Values estimated by a neural network for possibly hypothetical materials (not first-principles results).

- γ-Bi$_{2}$WO$_{6}$, N at the O position (NO), defect formation energy minimized over growth conditions: ML-r2SCAN with HSE06 band edges (remark: further charges may be stable) defect formation energy E^f for a mid-gap Fermi level 2.77 eV
- amorphous Si$_{0.9}$Pr$_{0.1}$O$_{1.95}$/InAlAs$_{2}$ insulator-semiconductor interface: ML-r2SCAN with hybrid band edges (remark: a learned potential made the glass; this method failed a lab check; 4f levels left out) conduction band discontinuity (Si$_{0.9}$Pr$_{0.1}$O$_{1.95}$ relative to InAlAs$_{2}$) 3.13 eV
- AuReN$_{2}$ (P6$_{3}$/mmc), (10$\bar{1}$3) surface plane: ML-DFT-PBEsol surface energy 2.25 J/m²
- Ru$_{2}$B$_{3}$/Si(001) contact: ML-r2SCAN with HSE06 band edges (remark: this method failed a lab check) n-type SBH 0.52 eV